Machine-learning estimates (not first-principles results)

| compound | space group | method | predicted band gap [eV] |
|---|---|---|---|
| BeCd$_2$HgTe$_4$ | Pmm2 | ML-HSE06 | 1.5 |
| Cs$_5$O$_4$Sc | R-3m | ML-HSE06 | 2.9 |
| YRhMoO6 | Cc | ML-HSE06 | 2.3 |
| FeGeTe | Amm2 | ML-HSE06 | 0.0 |
| potassium superoxide (KO$_2$) | P1 | ML-DD-RSH-CAM with spin-orbit coupling | 5.0 |
| CuO$_5$PV | C2/c | ML-HSE06 | 1.9 |
| KSrI3 | P63/mmc | ML-HSE06 | 4.5 |
| Ac4FeAl3O12 | Im-3m | ML-HSE06 | 3.9 |